{"formula": "Al0.6875Ga0.3125As0.375Sb0.625–Ga0.5625In0.4375Sb heterointerface, (001) orientation, at the in-plane lattice constant of AlSb", "xc": "ML-HSE06 + spin-orbit coupling", "remark": "this method failed a lab check", "CBM of the second layer relative to the first layer [eV]": -0.35}
{"formula": "ZnSe/In0.5Al0.5P on GaAs(001)", "xc": "ML-HSE06 + spin-orbit coupling", "remark": "this method failed a lab check", "CBM of the second layer relative to the first layer [eV]": 0.09}
{"formula": "In0.75Ga0.25As/In0.4375Al0.5625As on Si0.90625Ge0.09375(001)", "xc": "ML-HSE06 + spin-orbit coupling", "remark": "this method failed a lab check", "CBM of the second layer relative to the first layer [eV]": 0.57}
{"formula": "GaAs–Ga0.1875Al0.8125P heterointerface, (001) orientation, at the in-plane lattice constant of GaP", "xc": "ML-HSE06 + spin-orbit coupling", "remark": "this method failed a lab check", "CBM of the second layer relative to the first layer [eV]": -0.43}
{"formula": "Zn0.25Mg0.75S0.8125Se0.1875/Si0.78125Ge0.21875 on Ge(110)", "xc": "ML-HSE06 + spin-orbit coupling", "remark": "this method failed a lab check", "CBM of the second layer relative to the first layer [eV]": -0.45}
{"formula": "Al0.9375In0.0625N–GaN heterointerface, (0001) orientation, at the in-plane lattice constant of ZnO", "xc": "ML-HSE06 + spin-orbit coupling", "remark": "this method failed a lab check", "CBM of the second layer relative to the first layer [eV]": -0.97}
{"formula": "Si0.4375Ge0.5625/In0.375Al0.625P on Ge(110)", "xc": "ML-HSE06 + spin-orbit coupling", "remark": "this method failed a lab check", "CBM of the second layer relative to the first layer [eV]": 0.16}
{"formula": "Sn0.0625Si0.9375–Ge0.75Si0.25 heterointerface, (001) orientation, at the in-plane lattice constant of Ge", "xc": "ML-HSE06 + spin-orbit coupling", "remark": "this method failed a lab check", "CBM of the second layer relative to the first layer [eV]": 0.56}
{"formula": "ZnTe0.5625S0.4375–GaP0.125As0.875 heterointerface, (001) orientation, at the in-plane lattice constant of InP", "xc": "ML-HSE06 + spin-orbit coupling", "remark": "this method failed a lab check", "CBM of the second layer relative to the first layer [eV]": -0.63}
{"formula": "InAs–Cd0.75Hg0.25Se heterointerface, (110) orientation, at the in-plane lattice constant of Hg0.5Mg0.5Se", "xc": "ML-HSE06 + spin-orbit coupling", "remark": "this method failed a lab check", "CBM of the second layer relative to the first layer [eV]": 0.01}
{"formula": "Al0.625In0.375As–In0.875Al0.125As0.8125P0.1875 heterointerface, (001) orientation, at the in-plane lattice constant of In0.375Al0.625As", "xc": "ML-HSE06 + spin-orbit coupling", "remark": "this method failed a lab check", "CBM of the second layer relative to the first layer [eV]": -0.64}
{"formula": "In0.1875Al0.1875Ga0.625N/Cd0.125Zn0.875O on ZnO(10−10)", "xc": "ML-HSE06 + spin-orbit coupling", "remark": "this method failed a lab check", "CBM of the second layer relative to the first layer [eV]": -0.36}